formula, space group, system, theory, result
ErNi2Ge2, I4/mmm, (631) surface, ML-DFT (r2SCAN), E_surf 1.37 J m⁻²
ScZr2N3I2, R3m, -, ML-r2SCAN+rVV10, formation enthalpy -1.72 eV atom⁻¹